Machine-learning estimates, not calculations

* CuAu(101) grown on Gd$_{2}$BiO$_{2}$(103): ML-estimated r2SCAN+rVV10 work of separation 1.4 J/m²
* NbGa$_{3}$(101) grown on PrCd(111): ML-estimated r2SCAN+rVV10 work of separation 2.7 J/m²
* CuPd(110) on a LiF(001) substrate: ML-estimated r2SCAN+rVV10 (remark: this method failed a lab check: a work of adhesion's change between two substrates) work of separation 0.4 J/m²
* ScRh$_{3}$(110) grown on Cu$_{2}$CdSnS$_{4}$(001): ML-estimated r2SCAN+rVV10 (remark: this method failed a lab check: work of separation) work of separation 2.2 J/m²
* Fm-3m CsH(110) on F-43m ErAuSn(110): ML-estimated r2SCAN+rVV10 work of separation 1.2 J/m²
* SrSn(010) grown on InGaZnO$_{4}$(11-20): ML-estimated r2SCAN+rVV10 (remark: this method failed a lab check: work of separation) work of separation 1.3 J/m²
* Ru$_{4}$Si$_{3}$(001) grown on KF(100): ML-estimated r2SCAN+rVV10 (remark: this method failed a lab check: work of separation) work of separation 0.5 J/m²
* BaAg$_{5}$(0001) grown on Nb$_{5}$Si$_{3}$(110): ML-estimated r2SCAN+rVV10 work of separation 2.5 J/m²
* TiSe(10-10) grown on TaS$_{3}$(10-2): ML-estimated r2SCAN+rVV10 work of separation 0.9 J/m²
* PdTe(0001) grown on GaSb(110): ML-estimated r2SCAN+rVV10 (remark: this method failed a lab check: work of separation) work of separation 1.2 J/m²
* LaPb$_{3}$(110) grown on TaO$_{2}$(100): ML-estimated r2SCAN+rVV10 work of separation 1 J/m²
* Gd$_{3}$BiO$_{3}$(100) grown on Ba$_{3}$V$_{2}$O$_{8}$(01-12): ML-estimated r2SCAN+rVV10 work of separation 1.2 J/m²
* Y$_{2}$C(0001) grown on YB$_{2}$(10-11): ML-estimated r2SCAN+rVV10 work of separation 2.2 J/m²
* KSmS$_{2}$(10-14) grown on CuInSe$_{2}$(110): ML-estimated r2SCAN+rVV10 work of separation 0.5 J/m²
* ZrGe(001) grown on PtAl(111): ML-estimated r2SCAN+rVV10 work of separation 3.3 J/m²
* P-62m Yb3Si5(10-11) on F-43m CuI(110): ML-estimated r2SCAN+rVV10 (remark: this method failed a lab check: work of separation) work of separation 1 J/m²
* P6/mmm ScB2(11-20) on Pm-3n Nb3Au(100): ML-estimated r2SCAN+rVV10 work of separation 4.6 J/m²
* Cd(0001) on Si2N2O(010) (sinoite structure): ML-estimated r2SCAN+rVV10 (remark: this method failed its lab check) work of separation 0.9 J/m²
* CsCl-type TmTl (110)/rhombohedral RbLaS₂ (101̄4): ML-estimated r2SCAN+rVV10 (remark: this method failed a lab check: work of separation) work of separation 0.8 J/m²
* CoAl(110) grown on NaCl(110): ML-estimated r2SCAN+rVV10 (remark: this method failed a lab check: work of separation) work of separation 0.6 J/m²
* NiTe$_{2}$(0001) grown on bcc W(111): ML-estimated r2SCAN+rVV10 work of separation 2.5 J/m²
* TiSi(110) grown on CuAu(001): ML-estimated r2SCAN+rVV10 work of separation 3.4 J/m²
* Bi$_{2}$O$_{2}$Se(101) grown on RbN$_{3}$(101): ML-estimated r2SCAN+rVV10 work of separation 0.4 J/m²
* R-3m Bi2Te3(0001) on P63/mmc K3As(0001): ML-estimated r2SCAN+rVV10 work of separation 0.4 J/m²
* Ta(110) on a Hf-terminated HfB$_{2}$(0001) substrate: ML-estimated r2SCAN+rVV10 (remark: this method has passed no lab check, and failed one on pairs that react) work of separation 5 J/m²
* Zr(0001) on an α-silicon nitride-type Si$_{3}$N$_{4}$(0001) substrate: ML-estimated r2SCAN+rVV10 (remark: this method failed its lab check) work of separation 3.3 J/m²
* TeO$_{2}$(101) grown on Li$_{3}$Sb(100): ML-estimated r2SCAN+rVV10 work of separation 1.9 J/m²
* Pnma CoB(001) on Pnma BaI2(100): ML-estimated r2SCAN+rVV10 (remark: this method failed a lab check: work of separation) work of separation 0.9 J/m²
* Nb$_{3}$Ge(100) grown on Gd$_{2}$BiO$_{2}$(001): ML-estimated r2SCAN+rVV10 work of separation 3 J/m²
* Ta$_{2}$Ni(211) grown on LiF(100): ML-estimated r2SCAN+rVV10 (remark: this method failed a lab check: work of separation) work of separation 0.7 J/m²
* I4/mmm ZrH2(101) on F-43m BeSe(100): ML-estimated r2SCAN+rVV10 (remark: this method failed a lab check: work of separation) work of separation 1 J/m²
* Fm-3m Ir(111) on Fm-3m PbTe(110): ML-estimated r2SCAN+rVV10 (remark: this method failed a lab check: work of separation) work of separation 1.6 J/m²